compound & symmetry & case & method & remark & result \\
\hline
amorphous SiO2/HfO2 with an oxide layer of 75% Sm and 25% Ta & - & - & ML-DFT (r2SCAN) & a learned potential made the glass; this method failed a lab check; the HfO2 is largely crystalline & Vth change -0.357 V \\
Ti6Nb2VBiP & P3m1 & - & ML-r2SCAN+rVV10 & - & shear elastic modulus 53 GPa \\
Zr(10-10)/CdSiAs2(110) & - & - & ML-r2SCAN+rVV10 & this method failed a lab check & work of separation 3.01 J m⁻² \\
NdAuPb & P63/mmc & - & ML-DFT (r2SCAN) & - & plasma frequency ω_p 2.69 eV \\
Mo2N3 & Cm & (110) surface & ML-DFT (r2SCAN) & - & E_surf 2.20 J m⁻² \\
Hf3Rh13 & Amm2 & - & ML-DFT (r2SCAN) & - & formation energy per atom -0.53 eV atom⁻¹ \\
CdP2 & P21/c & P_{i} defect, under the most favorable growth conditions for the defect & ML-r2SCAN with HSE06 band edges & further charges may be stable & E_form (E_F at midgap) 2.24 eV \\
MgTl(100) surface & Pm-3m & - & ML-DFT (r2SCAN) & - & E_vac − E_F 3.89 eV \\
Zn2IrIn3 & P63mc & - & ML-DFT (r2SCAN) & - & formation energy per atom -0.13 eV atom⁻¹ \\
Zr3SnGe6B4O25(10-2) surface & P21 & - & ML-DFT (r2SCAN) & - & E_surf 0.79 J m⁻² \\
VN(110)–CuAu(101) interface & - & - & ML-r2SCAN+rVV10 & this method failed a lab check & work of separation 2.44 J m⁻² \\
Al2O3 with a crystalline AuWN2 overlayer & - & - & ML-DFT (r2SCAN) & a learned potential made the glass & W_sep (unrelaxed) 1.30 J m⁻² \\
Al0.0625Ga0.9375As0.6875P0.3125/Si0.84375Ge0.15625 on GaAs(001) & - & - & ML-HSE06 with spin–orbit coupling & this method failed a lab check & VBO (Al0.0625Ga0.9375As0.6875P0.3125 − Si0.84375Ge0.15625) -0.11 eV \\
glassy (SiO2)0.53(HfO2)0.47 & - & - & ML-DFT (r2SCAN) & a learned potential made the glass & ΔE_f -3.05 eV atom⁻¹ \\
SrZrO3/La0.5Bi0.5GaO3 heterojunction grown on K0.5Na0.5Ta0.25Nb0.75O3(001) & - & - & an ML model of a dielectric-dependent hybrid with spin–orbit coupling & this method failed a lab check & CBO (La0.5Bi0.5GaO3 − SrZrO3) -0.67 eV \\
SrPtGeSi2(110) surface & I4mm & - & ML-DFT (r2SCAN) & - & E_vac − E_F 3.77 eV \\
Tm(10-10)/TaAs(103) & - & - & ML-r2SCAN+rVV10 & this method failed a lab check & work of separation 3.17 J m⁻² \\
CTi2PdN & P4/mmm & - & ML-DFT (r2SCAN) & - & formation energy per atom -1.01 eV atom⁻¹ \\
Li2SiS3 & Cmc21 & - & ML-r2SCAN+rVV10 & - & hole effective mass m_h* 1.45 m_e \\
4H-SiC covered by Lu0.6Hf0.4O1.24N0.31 & - & - & ML-r2SCAN with hybrid band edges & a learned potential made the glass; this method failed a lab check & conduction-band offset ΔE_c (Lu0.6Hf0.4O1.24N0.31 relative to 4H-SiC) 0.16 eV \\
La3WRe5 & Imma & (103) surface & ML-DFT (r2SCAN) & - & E_surf 1.86 J m⁻² \\
Cd2BaAs4(100) surface & Pnma & from the bulk band edges & ML-r2SCAN+rVV10 & - & ionization energy 3.71 eV \\
ZnAlSbS(010) surface & Pmn21 & - & ML-DFT (r2SCAN) & - & E_surf 0.33 J m⁻² \\
YCoO3 & Pnma & - & ML-r2SCAN+U & - & m_e* 1.44 m_e \\